Surrogate-model predictions

Crystal	Theory	Separation work [J m-2]
LiPd (10-10) covered by YP (100)	estimated r²SCAN+rVV10	2.3